Neural-network predictions for known or invented materials:

Within ML-r2SCAN meta-GGA, Al3Au on an a-ZrO2 substrate (remark: a learned potential made the glass) is found to have an unrelaxed work of separation of 2.16 J/m².

W3Mg on an a-SiO2 substrate was studied in ML-r2SCAN meta-GGA (remark: a learned potential made the glass), where its unrelaxed work of separation equals 1.58 J/m².

Sc3Ti on an a-HfSiO4 substrate was studied in ML-r2SCAN meta-GGA (remark: a learned potential made the glass), where its unrelaxed work of separation equals 3.68 J/m².

Within ML-r2SCAN meta-GGA, AlBa on an a-HfSiO4 substrate (remark: a learned potential made the glass) is found to have an unrelaxed work of separation of 2.01 J/m².